Formula & Symmetry & System & Theory & Surface energy [J/m2] \\
\hline
Sr2GaSnN & #11 & (012) face & ML-r2SCAN & 0.67 \\